Surrogate-model predictions

At the ML-predicted HSE06 level, a Be–P defect pair (Be_{Hf}–P_{O}) in monoclinic hafnium dioxide (#14) shows an association energy (neutral defects, > 0 is attractive) of 5.22 eV.

According to ML-estimated HSE06, interstitial Cu next to interstitial Ni in wurtzite ZnO (P63mc) has an association energy (neutral defects, > 0 is attractive) of 0.26 eV.

According to ML-HSE06, Ge on W's site next to a vacancy of W in 2H-WS2 (P63/mmc) has an association energy (neutral defects, > 0 is attractive) of 0.63 eV.

According to ML-HSE06, a vacancy–Cu defect pair (v_{Si}–Cu_{i}) in Si (elemental silicon) has an association energy ((v_{Si}–Cu_{i})^× formed from v_{Si}′ + Cu_{i}^•, > 0 is attractive) of 1.69 eV.

According to estimated HSE06, a P–N defect pair (P_{Ga}–N_{i}) in GaN (gallium mononitride) (remark: shallow levels aren't counted) has an ε(3+/2+) − E_v of 0.28 eV.

At the surrogate HSE06 level, interstitial N diffusion in corundum aluminium oxide (q=-1) shows a migration barrier of 1.91 eV.

According to ML-estimated r2SCAN, diffusion of the Mn_{Si}-v_{Si} complex in fluorite-type cobalt disilicide has a migration barrier of 1.82 eV.

At the ML-predicted HSE06 level, an Y–Y defect pair (Y_{Cu}–Y_{Cu}) in cuprite dicopper oxide (remark: shallow levels aren't counted) shows an ε(3+/2+) − E_v of 0.21 eV.

According to ML-estimated HSE06, Mg on Si's site next to Mo on Si's site in Si2N2O (Cmc21) has an association energy ((Mg_{Si}–Mo_{Si})′′′ formed from Mg_{Si}′′ + Mo_{Si}′, > 0 is attractive) of -1.09 eV.

According to surrogate r2SCAN, Cl migration by the vacancy mechanism in Y2O3 (Ia-3) (bixbyite, on O's site, paired with a vacancy of O, charge -1) has a migration barrier of 2.93 eV.

According to ML-estimated HSE06, Ca on Ga's site next to interstitial H in zinc-blende GaP (F-43m) (remark: shallow levels aren't counted) has an ε(0/2-) − E_v of 1.89 eV.

At the ML-r2SCAN level, interstitial Au diffusion in 3C-carborundum (q=-1) shows a migration barrier of 1.96 eV.

According to ML-HSE06, a Cu–Ge defect pair (Cu_{i}–Ge_{i}) in rutile germanium oxide (#136) (remark: shallow levels aren't counted) has an E_c − ε(+/0) of 0.12 eV.

According to ML-HSE06, a Ca–Hf defect pair (Ca_{Zn}–Hf_{In}) in InGaZnO4 (indium gallium zinc oxide) (#10) (ordered alloy phase) has an association energy ((Ca_{Zn}–Hf_{In})^• formed from Ca_{Zn}^× + Hf_{In}^•, > 0 is attractive) of 0.13 eV.

At the ML-predicted HSE06 level, a F–vacancy defect pair (F_{P}–v_{P}) in InP (indium monophosphide) shows an association energy ((F_{P}–v_{P})^× formed from F_{P}^• + v_{P}′, > 0 is attractive) of 0.95 eV.

According to ML-estimated r2SCAN, interstitial As diffusion in AlN (aluminium nitride) (q=+1) has a migration barrier of 1.21 eV.

According to ML-HSE06, a Re–W defect pair (Re_{Zr}–W_{Hf}) in HfZrO4 (hafnium zirconate) (#7) (ordered alloy phase) (remark: shallow levels aren't counted) has an ε(2+/+) − E_v of 3.3 eV.

At the ML-estimated HSE06 level, a Be–Ga defect pair (Be_{Hf}–Ga_{Hf}) in zircon-type hafnium(IV) silicate (remark: shallow levels aren't counted) shows an ε(3-/5-) − E_v of 7.1 eV.

According to estimated HSE06, Be on Ga's site next to Mo on Ga's site in beta-Ga2O3 (C2/m) has an association energy ((Be_{Ga}–Mo_{Ga})^• formed from Be_{Ga}′ + Mo_{Ga}^••, > 0 is attractive) of 0.97 eV.

According to surrogate HSE06, diffusion of the Cd_{Ga}-v_{Ga} complex in GaAs (gallium monoarsenide) (q=-4) has a migration barrier of 2.07 eV.

According to estimated HSE06, a Mg–O defect pair (Mg_{C}–O_{i}) in diamond (carbon) (remark: shallow levels aren't counted) has an ε(+/0) − E_v of 1.21 eV.

According to estimated HSE06, a B–Hf defect pair (B_{Si}–Hf_{Si}) in quartz (silicon(IV) oxide) (#154) (remark: shallow levels aren't counted) has an ε(0/-) − E_v of 2.1 eV.

At the estimated HSE06 level, a C–Na defect pair (C_{N}–Na_{i}) in beta-trisilicon tetranitride shows an association energy ((C_{N}–Na_{i})′′ formed from C_{N}′ + Na_{i}′, > 0 is attractive) of -0.12 eV.

According to ML-HSE06, Ag on Zr's site next to Nb on Zr's site in monoclinic ZrO2 (P21/c) (remark: shallow levels aren't counted) has an ε(+/0) − E_v of 0.74 eV.